Within ML-r²SCAN+rVV10, amorphous Hf36Al25Lu20Si19 oxide (remark: a learned potential made the glass) is found to have a Young's modulus of 122 GPa.
Within ML-r²SCAN+rVV10, Zr$_{0.4}$Al$_{0.34}$B$_{0.26}$O$_{1.24}$N$_{0.31}$ glass (remark: a learned potential made the glass) is found to have a Young's modulus of 130 GPa.
Within ML-r²SCAN+rVV10, amorphous Ta59Ti30La11 oxide (remark: a learned potential made the glass) is found to have a Young's modulus of 95 GPa.
Within ML-r²SCAN+rVV10, Ta$_{2}$O$_{5}$-SnO$_{2}$-HfO$_{2}$-Ga$_{2}$O$_{3}$ glass (29.9 mol% HfO$_{2}$, 26.6 mol% Ta$_{2}$O$_{5}$ and 3.2 mol% Ga$_{2}$O$_{3}$, balance SnO$_{2}$) (remark: a learned potential made the glass) is found to have a Young's modulus of 115 GPa.
amorphous La46Bi30Fe19In5 oxide was studied in ML-r²SCAN+rVV10 (remark: a learned potential made the glass), where its Young's modulus equals 61 GPa.
Te$_{37}$Lu$_{36}$Ge$_{27}$ glass was studied in ML-r²SCAN+rVV10 (remark: a learned potential made the glass), where its Young's modulus equals 48 GPa.
Within ML-r²SCAN+rVV10, Se$_{77}$Ge$_{19}$As$_{4}$ glass (remark: a learned potential made the glass) is found to have a Young's modulus of 13 GPa.
Se$_{33}$Te$_{29}$Ge$_{25}$As$_{13}$ glass was studied in ML-r²SCAN+rVV10 (remark: a learned potential made the glass), where its Young's modulus equals 19 GPa.